Estimated by a model fitted to DFT

When Te_i in the -2 charge state in Al2O3 (C2/m) (θ-phase) is calculated with surrogate r2SCAN, the long-range migration barrier is 1 eV.
When mobile interstitial Al in the +1 charge state in ZrO2 (P21/c) (monoclinic) is calculated with estimated r2SCAN, the migration barrier is 2.46 eV.
We ran ML-predicted HSE06 on interstitially diffusing N carrying total charge -1 in SiC (F-43m) (3C) and found that its diffusion barrier is 2.53 eV.
We ran estimated HSE06 on mobile interstitial Pd in charge state +1 in Si (Fd-3m) (diamond-cubic) and found that its activation energy for migration is 0.29 eV.
We ran ML-predicted HSE06 on He_int [+2] in β-Si3N4 and found that its migration energy is 0.42 eV.
When Fe migration by the interstitial mechanism in GeO2 (P42/mnm) (rutile, charge 0) is calculated with surrogate HSE06, the migration barrier is 0.34 eV.
When Ge in interstitial configuration carrying total charge +4 in MgO (rock-salt) is calculated with surrogate r2SCAN, the migration barrier is 2.1 eV.
We ran ML-r2SCAN on migration of interstitial bromine in ZnSe (F-43m) (zinc-blende, charge +3) and found that its migration barrier is 0.99 eV.
We ran surrogate HSE06 on substitutional Ta on the B sublattice diffusing with a B vacancy, q = -1 in BAs (F-43m) (zinc-blende) and found that its diffusion barrier is 3.86 eV.
We ran ML-HSE06 on the W_In–V_In complex [0] in In2O3 (Ia-3) (bixbyite) and found that its migration energy is 3.34 eV.
We ran ML-HSE06 on Ti(i)(+3) in Ge (diamond-cubic) and found that its migration barrier is 1.21 eV.
We ran ML-estimated r2SCAN on Cu_int carrying total charge +1 in HfZrO4 (ordered ferroelectric) and found that its migration enthalpy is 1.27 eV.
When migration of interstitial As in CaF2 (Fm-3m) (fluorite-type, charge +5) is calculated with estimated HSE06, the hopping barrier for long-range diffusion is 2.59 eV.
When interstitial Br atoms, q = +3 in BeO (P63mc) (wurtzite) is calculated with ML-r2SCAN, the migration energy is 2.71 eV.
We ran ML-HSE06 on the Ca interstitial with charge +2 in YOF (rhombohedral) and found that its migration barrier is 1.87 eV.
When vacancy-mediated Se_P (V_P partner) in charge state +2 in zinc-blende GaP is calculated with estimated r2SCAN, the long-range migration barrier is 2.73 eV.
When the +2 state of Be_i in Sc2O3 (bixbyite) is calculated with ML-r2SCAN, the migration energy is 1.87 eV.
When vacancy-mediated N_S (V_S partner) [-1] in ZnS (F-43m) (zinc-blende) is calculated with ML-estimated HSE06, the hopping barrier for long-range diffusion is 2.68 eV.
When Ga migration by the vacancy mechanism in TaN (P-6m2) (WC-type, on N's site, paired with a vacancy of N) is calculated with estimated r2SCAN, the rate-limiting migration barrier is 4.99 eV.
When Ag_i, q = +2 in polar orthorhombic HfO2 is calculated with ML-predicted r2SCAN, the hopping barrier for long-range diffusion is 1.78 eV.
When K on the Si site paired with a Si vacancy in fluorite-type CoSi2 is calculated with surrogate r2SCAN, the migration enthalpy is 2.25 eV.
When migration of interstitial molybdenum in CdTe (F-43m) (zinc-blende, charge +3) is calculated with ML-r2SCAN, the migration energy is 1.15 eV.